# Output of a DFT surrogate (not first-principles results)

We ran ML-r2SCAN with HSE06 band edges on a F_O center in Na5AlO4 (Pbca, #61) (remark: further charges may be stable) and found that its trap level E_t − E_v (0/+) is 4.16 eV. We ran ML-r2SCAN+rVV10 on a SrHg(111)/Ag2BaGeS4(110) stack (remark: this method failed a lab check) and found that its work of interfacial separation is 1.44 J/m². When InSb (110) (F-43m, #216) (from the bulk band edges) is calculated with ML-HSE06 hybrid DFT, the E_vac − E_VBM is 4.81 eV. When an As_i center in Sc2Se2S (C2/m, #12) is calculated with an ML model of the study of a defect (r2SCAN, against HSE06's band edges) (remark: further charges may be stable), the E_f(defect) at E_F = (E_V + E_C)/2 for the most favorable chemical potentials is 1.76 eV. We ran ML-r2SCAN meta-GGA on Ca2Pd4GeP3 (P-4m2, #115) and found that its unscreened plasma frequency is 4.47 eV. We ran ML-DFT (PBEsol) on La8In2Co4Si5 (C2/c, #15) and found that its ρ(300 K) is 233 micro-ohm cm. When Y2Ir2Sn (111) (P4/mbm, #127) is calculated with ML-RPBE, the hydrogen adsorption energy calculated with the RPBE functional is -0.55 eV. We ran ML-HSE06 hybrid DFT on a C_N center in Hf(CN2)2 (P42/mnm, #136) (remark: further charges may be stable) and found that its trap level E_t − E_v (0/+) is 0.82 eV. We ran ML-r2SCAN+rVV10 on one scandium and one selenium atom with their lattice sites swapped in ordered ScTe0.5Se0.5 (P-6m2, #187) (charge: 0) and found that its E_f (close antisite pair) is 6.09 eV. When Al2O3-HfO2-SiO2 glass (molar ratio 32.5:43.7:23.8) is calculated with ML-r2SCAN+rVV10 (remark: a learned potential made the glass), the modulus of elasticity is 132 GPa. When In0.4375Ga0.5625Sb/AlSb on InAs(001) is calculated with ML-HSE06 with spin–orbit coupling (remark: this method failed a lab check), the valence band step from AlSb to In0.4375Ga0.5625Sb is 0.59 eV. We ran ML-r2SCAN meta-GGA on a Va_Zr^{0} center in Zr2VFe2S5N (P63/mmc, #194) (μ_Zr at the Zr-rich limit) and found that its formation enthalpy is 4.61 eV. We ran ML-r2SCAN meta-GGA on W2PdGa3 (P4/mmm) and found that its shear modulus μ is 72 GPa. When Ti2CCl2/single-layer TiS3 is calculated with ML-r2SCAN+rVV10 with HSE06 band edges (remark: this method failed a lab check), the electron barrier height is 0.33 eV. We ran ML-r2SCAN with HSE06's shift on Ta2O5-Nb2O5-GeO2 glass (molar ratio 51.9:33.3:14.8) (remark: a learned potential made the glass; this method failed a lab check) and found that its predicted Tauc gap is 4.37 eV. When Hf2N2Po (0001) (P63/mmc, #194) is calculated with ML-RPBE, the RPBE adsorption energy of OH is -0.52 eV.